| crystal | space group | method | result |
|---|---|---|---|
| Ba1 O8 P2 Tl1 | Fmm2 | ML-r²SCAN+U shifted to the HSE06 gap | RI (long-wavelength limit) 2.00 |
| F1 S1 Se3 | P1 | ML-r²SCAN+rVV10 | highest zone-centre LO frequency 502 cm^-1 |
| Co1 La6 Si4 Zn5 | P2_1/m | ML-r²SCAN | C66 41.5 GPa |
| Al3 Cr1 Se6 | R3 | ML-r²SCAN | hole effective mass mh* in the (001) plane 0.99 m0 |
| Ir1 O3 Pb1 | R-3 | ML-r²SCAN+rVV10 | cohesion energy calculated with SO coupling 4.48 eV atom⁻¹ |
| Co1 Mg2 Rh1 Sn4 | Amm2 | ML-r²SCAN | C66 65.8 GPa |
| As1 Ge1 Rh1 Y2 | C2/m | ML-r²SCAN | energy of the lowest plasmon mode 15.9 eV |
| Cs5Sc4Si4O16Cl | I-4 | ML-r²SCAN | highest thickness-shear piezoelectric coupling K² 0.9 % |